Compound & Symmetry & Theory & Effective hole mass [m_0] \\
\hline
Na32Mn7GaO32 & P1, no. 1 & ML-r²SCAN+U & 28.0 \\
brownmillerite Sr2ScGaO5 & - & ML-DFT (r2SCAN) & 1.11 \\